| Compound | Symmetry | Case | Method | Remark | Result |
|---|---|---|---|---|---|
| Cu4HfTe4 | I-42m | Cu vacancy | ML-hybrid DFT (HSE06) | further charges may be stable | transition level ε(−/0) measured from the VBM 0.04 eV |
| BaLa3As3S | Pmmn | - | ML-DFT (r2SCAN) | - | r2SCAN electronic dielectric constant 10.9 |
| β-Al0.75In0.25GaO3/β-AlGaO3 on β-In2O3(001) | - | - | an ML model of a dielectric-dependent hybrid+SOC | this method failed a lab check | valence-band offset (β-Al0.75In0.25GaO3 minus β-AlGaO3) 0.11 eV |
| Y2Sc2VRhSe2 | Cm | (110)-oriented surface | ML-RPBE | - | RPBE E_ad(CH3) 0.15 eV |
| junction between HgxCd1−xTe (x = 0.3125) and InSb, strained to CdTe (001) | - | - | ML-HSE06+SOC | this method failed a lab check | valence-band offset (Hg0.3125Cd0.6875Te minus InSb) -0.45 eV |
| RuAlSb | Cmce | (110)-oriented surface | an ML model of the study of adsorption in HSE06 (starting from r²SCAN's structures) | - | ΔE_H* (HSE06) -0.52 eV |
| Ba3S2F4 | P2/c | - | ML-hybrid DFT (HSE06) | - | predicted E_gap 3.56 eV |
| a-Si0.44Ti0.37Zr0.19Ox | - | - | ML-r²SCAN with HSE06's shift | a learned potential made the glass; this method failed a lab check | predicted Tauc band gap 4.49 eV |
| P2/c LuTaO4(010) on P63mc AlN(10-10) | - | - | ML-r²SCAN+rVV10 | this method failed a lab check | work of separation 2.01 J/m² |
| junction between HgxCd1−xTe (x = 0.6875) and HgxMg1−xTe (x = 0.5625), strained to Zn0.125Cd0.875Te (001) | - | - | ML-HSE06+SOC | this method failed a lab check | conduction-band offset (Hg0.5625Mg0.4375Te minus Hg0.6875Cd0.3125Te) 0.54 eV |
| W (110) (Im-3m)/Na2Te (111) (Fm-3m) | - | - | ML-r²SCAN+rVV10 | this method failed a lab check | work of separation 0.80 J/m² |
| amorphous Si53Sb10S20Se17 | - | - | ML-r²SCAN+rVV10 | a learned potential made the glass | Young's modulus 43.1 GPa |
| Y8GaAuN10 | Cmcm | (112) surface | ML-DFT (r2SCAN) | - | ionization potential (IP) 3.57 eV |
| CaMgAl18In2Ir2 | Cm | - | ML-DFT (r2SCAN) | - | ΔH_f -0.24 eV/atom |
| TeS | P1 | calculated at 300 K | ML-r²SCAN+rVV10 | - | phonon thermal conductivity of the isotopically pure crystal 1.42 W/mK |
| Be2Co4SiAs | P21/m | (001) surface | ML-DFT (r2SCAN) | - | work function Φ 4.76 eV |